{"compound": "(111) NpZn₃ surface", "space_group": "Pm-3m, #221", "method": "ML-r2SCAN meta-GGA", "S adsorption energy (r2SCAN) [eV]": -2.29}
{"compound": "BaHfSi3O9", "space_group": "P-6c2", "system": "N on O's site", "method": "ML-HSE06 hybrid DFT", "remark": "further charges may be stable", "transition level ε(0/-1) measured from the VBM [eV]": 2.49}
{"compound": "LuMgAlSe₄", "space_group": "Imma, #74", "method": "ML-r2SCAN+rVV10", "direction-averaged coefficient of linear thermal expansion (CLTE) at 300 K [10⁻⁶/K]": 7.6}
{"compound": "TiNb3Zn8", "space_group": "P6/mmm", "method": "ML-r2SCAN, quasi-harmonic to first order", "r²SCAN orientation-averaged coefficient of linear thermal expansion at 300 K [10⁻⁶/K]": 10.7}
{"compound": "(101) Mn₄Co₂Ni₃P₃O₂₄ surface", "space_group": "P-1, #2", "system": "from the bulk band edges", "method": "ML-HSE06 hybrid DFT", "E_vac − E_VBM [eV]": 8.21}
{"compound": "Sn(100) on NaTaO3(001) (orthorhombic perovskite structure)", "method": "ML-r2SCAN+rVV10 with HSE06 band edges", "ΦBn [eV]": 0.07}
{"compound": "Ba₅(CoO₃)₃Cl", "space_group": "Cm, #8", "method": "ML-r2SCAN meta-GGA", "effective hole mass [m0]": 9.2}
{"compound": "amorphous Hf₀.₆₉Mg₀.₂₇Zr₀.₀₄O₁.₇₃", "method": "ML-r2SCAN meta-GGA", "remark": "a learned potential made the glass", "εs": 17.8}
{"compound": "Ba3Zr2O7", "space_group": "I4/mmm", "system": "O migration by the vacancy mechanism, charge: -2, path: the easiest", "method": "ML-r2SCAN on a learned potential's paths", "activation energy for migration [eV]": 0.68}
{"compound": "BaGd₂CoO₅", "space_group": "Immm, #71", "method": "ML-r2SCAN+U", "predicted energy gap [eV]": 2.33}
{"compound": "Be4SmO(BO3)3", "space_group": "Cm", "method": "ML-r2SCAN meta-GGA", "total (electronic + ionic) dielectric constant": 8.6}
{"compound": "SbO(TaO4)", "space_group": "C2", "method": "ML-r2SCAN, without spin-orbit coupling, over all directions", "conduction-band effective mass [m0]": 0.66}